Estimated by a model fitted to DFT

| Formula | Space group | System | Theory | Remark | Result |
|---|---|---|---|---|---|
| beta-Ga2O3 | C2/m | 1NN complex of Mn at an interstitial site with one Fe atom in place of a host Ga atom | ML-estimated HSE06 | - | stabilization energy of the pair in Fe_Ga(0) + Mn_i(+2) → Fe_Ga–Mn_i(+2) 0.2 eV |
| diamond cubic Si | Fd-3m | single Fe interstitial and N at a site normally held by Si side by side | ML-HSE06 | - | binding energy of the pair in charge state 0 1.31 eV |
| θ-Al2O3 | - | sulfur at an oxygen site next to scandium at an aluminum site | surrogate HSE06 | - | complex binding energy for total charge 0 -0.01 eV |
| rutile SnO2 | - | Cd on Sn's site next to Ni on Sn's site | ML-HSE06 | - | binding energy (positive if they attract) (between neutral defects) 0.9 eV |
| alpha-quartz SiO2 | P3221 | As_Si-P_O complex | estimated HSE06 | - | binding energy of the 0 complex 3.37 eV |
| SiC | P63mc | W on interstitial sites [+2], 4H | ML-predicted HSE06 | - | migration barrier 2.72 eV |
| monoclinic HfO2 | - | nearest-neighbour configuration of Ba on the Hf sublattice and Mn substituting for Hf | surrogate HSE06 | - | binding energy of the -4 complex -0.52 eV |
| HfZrO4 | Pc | Ba on Zr's site next to Sc on Hf's site, an ordered alloy | ML-HSE06 | - | pair binding energy (Ba_Zr(-2) + Sc_Hf(-1) → Ba_Zr–Sc_Hf(-3)) -0.18 eV |
| wurtzite AlN | P63mc | yttrium atom occupying an aluminum site beside iron replacing an aluminum atom | ML-estimated HSE06 | shallow levels aren't counted | +1/0 charge-state transition energy above the VBM 0.55 eV |
| rhombohedral perovskite LaAlO3 | - | In at a site normally held by La and the Ag_La substitutional defect side by side | ML-predicted HSE06 | - | charge-conserving binding energy for Ag_La(-2) + In_La(0) → Ag_La–In_La(-2) 0.15 eV |
| bulk 2H-WS2 | - | Ca atom at an interstitial site in charge state +2 | ML-r2SCAN | - | rate-limiting migration barrier 1.4 eV |
| fluorite CaF2 | - | interstitial H adjacent to Ge on the Ca sublattice | ML-predicted HSE06 | shallow levels aren't counted | transition level above valence band (-1/-3) 8.4 eV |
| zircon-type HfSiO4 | - | nearest-neighbor pair of a Hf vacancy and a Te_O substitution | ML-predicted HSE06 | shallow levels aren't counted | location of ε(+3/+2) above the valence band edge 0.54 eV |
| InGaZnO4 | P2/m | K on Ga's site next to K on Zn's site, an ordered alloy | ML-HSE06 | - | neutral binding energy 1.01 eV |
| monoclinic ZrO2 | - | Ca in place of one Zr atom next to a Zr atom at an interstitial site | ML-predicted HSE06 | - | Fermi-level-dependent binding energy at mid-gap 2.42 eV |
| hexagonal La2O3 | - | nearest-neighbor pair of an extra, interstitial F atom and an extra, interstitial Cu atom | surrogate HSE06 | shallow levels aren't counted | ε(+2/+1) referenced to the valence band edge 0.91 eV |
| C | - | -2 state of O on interstitial sites, diamond-cubic | estimated r2SCAN | - | migration barrier 3.09 eV |
| beta-Si3N4 | P63/m | Ge_Si substitution next to a K_i interstitial | estimated HSE06 | shallow levels aren't counted | transition level above valence band (+1/-1) 3.79 eV |
| Y2O3 | - | Ni_Y + V_Y complex, q = -2, bixbyite | ML-predicted HSE06 | - | migration barrier 2.44 eV |
| wurtzite GaN | - | C on N's site next to N on Ga's site | ML-predicted HSE06 | shallow levels aren't counted | +1/0 level below the conduction band minimum 1.57 eV |
| rock-salt MgO | - | complex of Ti substituting for Mg and a Fe_i interstitial | ML-predicted HSE06 | - | binding energy (positive if they attract) (Fermi level at the valence band's top) -2.29 eV |
| TiC | - | C-site Ge with an adjacent C vacancy, rock-salt | surrogate r2SCAN | - | migration barrier 4.9 eV |
| bixbyite In2O3 | - | complex of Na occupying one In site and the Be_i defect at nearest-neighbour separation | ML-HSE06 | - | binding energy (positive if they attract) (Fermi level at mid-gap) 2.52 eV |
| BN | F-43m | interstitial Ru diffusion, zinc-blende, charge 0 | ML-estimated r2SCAN | - | diffusion barrier 1.97 eV |